# Predictions of a model fitted to DFT for real and hypothetical materials (not first-principles results)

Ga1 Y8 Zn2 [C2/m]
functional: ML-DFT (r2SCAN)
plasmonic quality −ε1/ε2 at 633 nm: 0.1

Ce2 Sn8 Zn1 [P4/mmm]
functional: ML-DFT (r2SCAN)
plasmonic quality −ε1/ε2 at 633 nm: 0.7

Al1 Cr2 Pt9 [P4/mmm]
functional: ML-DFT (r2SCAN)
plasmonic quality −ε1/ε2 at 633 nm: 0.1

Lu2Zn4In3Al [P-4m2]
functional: ML-DFT (r2SCAN)
plasmonic quality −ε1/ε2 at 633 nm: 0.1